amorphous As₄₃S₁₄Si₃₂Te₁₁; ML-r²SCAN+rVV10 (remark: a learned potential made the glass); Young's modulus 34.1 GPa